Surrogate-model predictions for materials that may not exist (not first-principles results).

ZrPdAuSi [P63mc] by ML-r2SCAN -> electronic density of states at the Fermi level N(E_F) 0.6 per eV per atom
LiBBr4 [C2/c, #15] by ML-HSE06 -> predicted lowest direct bandgap including spin-orbit interaction 5.5 eV